* amorphous Al2O3 with a Ti3Ca overlayer: ML-r2SCAN (remark: a learned potential made the glass; this method failed a lab check) effective work function 3.2 eV
* SrMgGa3 (103) surface (I-4m2, tetragonal): ML-r2SCAN surface energy 0.9 J/m2
* orthorhombic ZrSi (010)/monoclinic TaON (100) interface: ML-r²SCAN+rVV10 (remark: this method failed a lab check) work of separation 1.7 J/m²
* AgSbS2 (015) surface (Pnma, orthorhombic): ML-r²SCAN+rVV10 ionization energy 5.4 eV